ML estimates for known or invented materials (not first-principles results)

[ML-r²SCAN+rVV10 with HSE06 band edges] cubic Ar(111) on a tetragonal AlGaAs2(100) [zincblende (110)] substrate: VBO (Ar − AlGaAs2) = -5.72 eV
[ML-r²SCAN+U] Sr6BiCrB6O18 (R-3, no. 148) (remark: without LO-TO splitting): top zone-centre optical mode = 1353 1/cm
[ML-DFT (r2SCAN)] Ru5Cr2V (Fmm2, no. 42), neutral Cr-site vacancy (v_Cr), chromium-rich environment: energy of formation = 2.41 eV
[ML-DFT (r2SCAN)] Mo6Ni9Ta4 (R3m, no. 160): formation energy = -0.17 eV atom⁻¹
[ML-DFT (r2SCAN)] Ag6Sc3Na2O9 (Pm-3n, no. 223): K0 = 119 GPa
[ML-r²SCAN+rVV10 with HSE06 band edges] cubic BaMoO3(100) on TiO2(101) [P42/mnm] (remark: this method failed a lab check): n-SBH = 0.55 eV
[ML-DD-RSH-CAM] ZnSe (P63mc, no. 186), Se antisite on the Zn site (SeZn) (remark: further charges may be stable): charge-state transition level (+/0) referenced to the VBM = 0.87 eV
[ML-r²SCAN+rVV10] hexagonal Ru(0001) on top of tetragonal CuInS2(110), fit 2 (remark: this method failed a lab check): work of separation = 2.23 J/m²